Machine-learning estimates, not calculations

Ta2C(10-10) [P-3m1]/IrO2(110) [P42/mnm] by surrogate r2SCAN+rVV10 -> work of separation 5.8 J/m²